Estimates for ideal, clean interfaces

We ran ML-estimated r2SCAN+rVV10 on Pca21 ZrO2(110) on Pnnm RuP2(010) and found that its W$_{sep}$ is 1.41 J/m2.

When tetragonal NbAs(103) on an orthorhombic InGaN$_2$(010) [wurtzite (10-10)] substrate is calculated with ML-estimated r2SCAN+rVV10 (remark: this method failed a lab check: work of separation), the W$_{sep}$ is 1.87 J/m2.